Estimated by a model fitted to DFT

1. Mo3Ge(100) (Pm-3n) on top of CuS2(100) (Pa-3): estimated r2SCAN+rVV10 work of separation 3.1 J/m^2
2. Ba2PbO4(110) (I4/mmm) on top of GeTe(111) (Fm-3m): estimated r2SCAN+rVV10 work of separation 0.81 J/m^2
3. MoO2(10-1) (P21/c) on top of AgScSe2(10-12) (P-3m1): estimated r2SCAN+rVV10 (remark: this method failed a lab check: work of separation) work of separation 1.03 J/m^2
4. Re(0001) (P63/mmc) on top of CdTe(111)B (F-43m): estimated r2SCAN+rVV10 (remark: this method failed a lab check: work of separation) work of separation 1.77 J/m^2
5. Mo(111) (Im-3m) on top of ZrAl3(101) (I4/mmm): estimated r2SCAN+rVV10 work of separation 4.27 J/m^2
6. Cr5B3(001) (I4/mcm) on top of HfW2(100) (Fd-3m): estimated r2SCAN+rVV10 work of separation 5.8 J/m^2
7. Pm-3m MgPd(100) on I4/mmm TiAl3(001): estimated r2SCAN+rVV10 work of separation 3.92 J/m^2
8. Lu2O3(110) (Ia-3) on top of Sc2O3(110) (Ia-3): estimated r2SCAN+rVV10 work of separation 2.92 J/m^2
9. P-6m2 ZrTe(10-10) on Cmcm TiSi2(010): estimated r2SCAN+rVV10 work of separation 1.4 J/m^2
10. Fm-3m Pt(100) on Pnma Ir2Si(001): estimated r2SCAN+rVV10 work of separation 4.13 J/m^2
11. ThN(100) (Fm-3m) on top of Sr3SiO(010) (Pnma): estimated r2SCAN+rVV10 (remark: this method failed a lab check: work of separation) work of separation 1.22 J/m^2
12. Na(110) on a rock salt-type ZrN(001) substrate: estimated r2SCAN+rVV10 (remark: this method has passed no lab check, and failed one on pairs that react) work of separation 0.74 J/m^2
13. NiGe(101) (Pnma) on top of CaO2(001) (I4/mmm): estimated r2SCAN+rVV10 (remark: this method failed a lab check: work of separation) work of separation 2.67 J/m^2
14. IrGe(001) (Pnma) on top of Ho(0001) (P63/mmc): estimated r2SCAN+rVV10 work of separation 3.95 J/m^2
15. Rh(111) on a lithiophosphate-type Li3PO4(010) substrate: estimated r2SCAN+rVV10 (remark: this method failed a lab check: a work of adhesion's change between two substrates) work of separation 0.8 J/m^2
16. I4/mmm MoSi2(110) on P-3m1 AgScSe2(10-10): estimated r2SCAN+rVV10 (remark: this method failed a lab check: work of separation) work of separation 1.55 J/m^2
17. Nb3Pt(110) (Pm-3n) on top of Ti2AlN(0001) (P63/mmc): estimated r2SCAN+rVV10 work of separation 4.95 J/m^2
18. NdRhO3(011) (Pnma) on top of ZnF2(101) (P42/mnm): estimated r2SCAN+rVV10 work of separation 1.48 J/m^2
19. Im-3m V(110) on P-3m1 TiSe2(0001): estimated r2SCAN+rVV10 work of separation 2.41 J/m^2
20. Ni(001) on Al-ended Ti2AlN(0001) (211 MAX structure): estimated r2SCAN+rVV10 (remark: this method has passed no lab check, and failed one on pairs that react) work of separation 4.83 J/m^2
21. CaPdF6(01-12) (R-3) on top of YPO4(110) (I41/amd): estimated r2SCAN+rVV10 work of separation 0.63 J/m^2
22. TiB(001) (Pnma) on top of PtS(101) (P42/mmc): estimated r2SCAN+rVV10 (remark: this method failed a lab check: work of separation) work of separation 3.26 J/m^2
23. Ir2P(110) (Fm-3m) on top of MnSe(100) (Fm-3m): estimated r2SCAN+rVV10 (remark: this method failed a lab check: work of separation) work of separation 1.63 J/m^2
24. Ru2Si(001) (Pnma) on top of WB2(0001) (P63/mmc): estimated r2SCAN+rVV10 work of separation 5.22 J/m^2
25. Ru(0001) (P63/mmc) on top of NbAs(001) (I41md): estimated r2SCAN+rVV10 work of separation 5.3 J/m^2
26. YAg(100) (Pm-3m) on top of ZrSi2(001) (Cmcm): estimated r2SCAN+rVV10 work of separation 2.78 J/m^2
27. Ni3Sn4(100) (C2/m) on top of ZnGeN2(010) (Pna21): estimated r2SCAN+rVV10 (remark: this method failed a lab check: work of separation) work of separation 2.17 J/m^2
28. ZrGe(010) (Pnma) on top of NbAu2(10-11) (P6/mmm): estimated r2SCAN+rVV10 work of separation 3.02 J/m^2
29. Cmcm HfSi2(010) on I4/m Ba2CaWO6(110): estimated r2SCAN+rVV10 (remark: this method failed a lab check: work of separation) work of separation 1.84 J/m^2
30. P63/mmc Be(0001) on Fm-3m Pd(100): estimated r2SCAN+rVV10 work of separation 4.7 J/m^2
31. Hf5Si3(0001) (P63/mcm) on top of In(101) (I4/mmm): estimated r2SCAN+rVV10 work of separation 2.48 J/m^2
32. Pm-3m ZrIr3(111) on Pm-3n Cr3Si(111): estimated r2SCAN+rVV10 work of separation 5.01 J/m^2